These calculated values have been blurred a little, so none is exact.

Approximate r²SCAN+rVV10 with HSE06 band edges | R-3c AlF3(01-12) on Fm-3m ZrO2(110) | valence band offset E_v(AlF3) − E_v(ZrO2) | -7.6 eV
[approximate HSE06] The metastable (0/-1) thermodynamic transition level below the conduction band edge for Al on Y's site next to interstitial O in cubic Y2O3 (Ia-3) is 2.57 eV.
With approximate r²SCAN+rVV10 with HSE06 band edges, the Schottky barrier Φ_n for monolayer TiS3 on Zn(0001) (remark: this method failed a lab check: a barrier's change between two contacts, against spectra) is 0.2 eV.
Note that the approximate HSE06 + SOC valence band offset E_v(AlAs0.8125P0.1875) − E_v(GaAs) for the AlAs0.8125P0.1875/GaAs interface on AlAs0.5625P0.4375(001) is -0.7 eV.
Approximate r2SCAN puts the metastable (-1/-2) thermodynamic transition level above the valence band edge for Sn substituting for Si (SnSi) in beta-Si3N4 at 3.1 eV.
In approximate HSE06 + SOC, the conduction band offset E_c(Al0.8125Ga0.1875As0.125Sb0.875) − E_c(In0.25Al0.75P0.125Sb0.875) associated with the In0.25Al0.75P0.125Sb0.875/Al0.8125Ga0.1875As0.125Sb0.875 interface on GaSb(001) is about -0.2 eV.
In approximate HSE06, the energy to transfer the dopant from the InAs interior to the interface associated with the InAs/GaSb(001) heterojunction with an interfacial H interstitial (1.33×10¹⁴ per cm²) is 0.0 eV.
System: the Al–Nb complex (AlHf–NbHf) in m-HfO2; functional: approximate HSE06; binding energy E_b (positive means attraction) for E_F at midgap: 0.49 eV.
